ML estimates for known or invented materials.

crystal	symmetry	theory	remark	result
interface of In₀.₀₆₂₅Al₀.₇₅Ga₀.₁₈₇₅N with GaN, (101̄0) orientation, at the in-plane lattice constant of Mg₀.₂₅Zn₀.₇₅O	-	ML-HSE06 + spin-orbit coupling	this method failed a lab check	conduction-band edge of the second layer above that of the first layer -0.6 eV
(110)-oriented tetragonal AcCuAs₂ surface	I4/mmm	ML-r²SCAN+rVV10	-	E_vac − EF 3.6 eV